Estimates, from a fitted model

# ML-estimated band-gap energy [electronvolts]; ML-estimated formation enthalpy [eV/atom]
TmYbSe3 is 1.45 -2.02
Cd$_{0.5}$In$_{2.25}$Cu$_{0.05}$Ag$_{0.2}$Te$_{4}$ is 0.74 -0.40
MgS$_{0.9}$Se$_{0.1}$ is 4.96 -1.72
PbNi$_{2}$O$_{4}$ is 1.42 -1.16
Sn$_{0.96}$Ta$_{0.04}$O$_{2}$ is 3.95 -2.04
Er$_{2}$La$_{2}$Se$_{3}$S$_{3}$ is 1.84 -2.31
V2AgPS10 is 1.40 -0.51
Cs2In0.1Sn0.9I5.89 is 1.21 -1.07
Cd0.926Al0.0627In0.0033Te1.008 is 1.61 -0.51
Sm$_{3}$SiAgS$_{7}$ is 2.55 -1.74
BaAg$_{2}$GeSe$_{3.95}$S$_{0.05}$ is 1.55 -0.82
InSb0.97As0.03 is 0.17 -0.16
MgSc$_{1.98}$Sb$_{0.02}$S$_{4}$ is 2.94 -2.02
TbCsSiSe$_{4}$ is 2.68 -1.46
Ga$_{6}$Te$_{10}$Pb$_{0.2}$In$_{0.8}$ is 1.03 -0.50
BaTa$_{0.9}$As$_{0.1}$O$_{2}$N is 2.02 -2.56
Cs$_{2}$SO$_{2}$F$_{4}$ is 7.17 -2.37
BaZrS$_{0.3}$Se$_{2.7}$ (space group Pnma) is 1.28 -1.91
CsLaGeSe4 is 2.54 -1.38
SbS$_{2}$ is 1.65 -0.25
K$_{2}$Ti$_{0.25}$V$_{0.75}$Cu$_{2}$Se$_{4}$ is 1.23 -0.89
CsNb$_{0.9}$Ta$_{0.1}$WO$_{6}$ is 3.41 -2.54
Ca2GeS4 is 2.96 -1.60
AlGeTe is 1.47 -0.43
PTlS4 is 2.47 -0.33
NiAgAsO$_{4}$ is 2.80 -1.22
La$_{3}$Sb$_{7}$O$_{22}$ is 3.60 -2.20
Ag$_{2}$PtI$_{6}$O$_{18}$ is 2.44 -0.35
SrPb2Si2O7 is 4.10 -2.56
ZnAg$_{2}$GeS$_{4}$ is 2.54 -0.49
Ag2GeSe1.64S1.36 is 1.52 -0.26
AgAlCd$_{2}$S$_{4}$ is 2.56 -0.82